Output of a DFT surrogate for real and hypothetical materials (not calculations):

Calculations on C9H6O8Pb2 in P-1, triclinic with ML-r2SCAN+rVV10 yield a modulus of rigidity of 13.4 GPa.
Calculations on Mn2Al in P-62m, hexagonal with ML-r²SCAN yield a modulus of rigidity of 64 GPa.